Values estimated by a neural network for real and hypothetical materials:

Q: What does ML-r²SCAN give for tetragonal YCo₂In₅ (I4/mmm)?
A: The product of resistivity and mean free path is 27.4 ×10⁻¹⁶ Ω m².

Q: What does ML-r²SCAN give for tetragonal La₂Co₄InGa₃ (P4̄m2)?
A: The product of resistivity and mean free path is 30.8 ×10⁻¹⁶ Ω m².